Machine-learning estimates, not calculations

the bcc Cr (100)/hexagonal InGaO3 (11-20) interface was studied in ML-estimated r²SCAN+rVV10 (remark: this method failed a lab check: work of separation), where its work of separation W_sep equals 2.42 J/m^2.

Within ML-estimated r²SCAN+rVV10, the cubic NiAl (111)/CaFe2O4-type SrY2O4 (100) interface (remark: this method failed a lab check: work of separation) is found to have a work of separation W_sep of 1.19 J/m^2.

the trigonal Ag2F (01-11)/cubic Mo3Ge (111) interface was studied in ML-estimated r²SCAN+rVV10, where its work of separation W_sep equals 2.78 J/m^2.

W(110) on CdF2(111) (fluorite structure) was studied in ML-estimated r²SCAN+rVV10 (remark: this method failed a lab check: a work of adhesion's change between two substrates), where its work of separation W_sep equals 1.38 J/m^2.